Surrogate-model predictions

formula & functional & remark & interfacial work of separation [J m-2] \\
\hline
NdZn(100) (Pm$\bar{3}$m)/GdNbO$_4$(110) (C2/c) junction & surrogate r2SCAN+rVV10 & this method failed a lab check: work of separation & 1.7 \\
P-6m2 TaN(10-11) on P4/mmm CoPt(100) & surrogate r2SCAN+rVV10 & - & 4.9 \\
SrUO$_4$(01$\bar{1}$2) (R$\bar{3}$m)/YOF(0001) (R$\bar{3}$m) junction & surrogate r2SCAN+rVV10 & - & 1.1 \\
Pm-3m YbPd(110) on Fddd Ag2SO4(111) & surrogate r2SCAN+rVV10 & this method failed a lab check: work of separation & 2.5 \\
I-4 ZnGa2S4(100) on 4H SiC(11-20) & surrogate r2SCAN+rVV10 & - & 1.3 \\
Cs(110) (Im$\bar{3}$m)/TaN(10$\bar{1}$0) (P$\bar{6}$m2) junction & surrogate r2SCAN+rVV10 & - & 1.1 \\
YMg(110) (Pm$\bar{3}$m)/Fe$_3$Al(100) (Fm$\bar{3}$m) junction & surrogate r2SCAN+rVV10 & - & 2.6 \\
GaN(11$\bar{2}$0) (P6$_3$mc)/MgGeAs$_2$(001) (I$\bar{4}$2d) junction & surrogate r2SCAN+rVV10 & - & 1.2 \\
PtSe$_2$(0001) (P$\bar{3}$m1)/TmTl(100) (Pm$\bar{3}$m) junction & surrogate r2SCAN+rVV10 & - & 2.6 \\
Zr(0001) on Ni2Si(100) (Co2Si structure) & surrogate r2SCAN+rVV10 & this method has passed no lab check, and failed one on pairs that react & 4.2 \\
Fm-3m VN(100) on Fd-3m Ge(100) & surrogate r2SCAN+rVV10 & this method failed a lab check: work of separation & 1.5 \\
Be(0001) (P6$_3$/mmc)/Ag$_2$SiS$_3$(10$\bar{1}$) (P2$_1$/c) junction & surrogate r2SCAN+rVV10 & this method failed a lab check: work of separation & 0.6 \\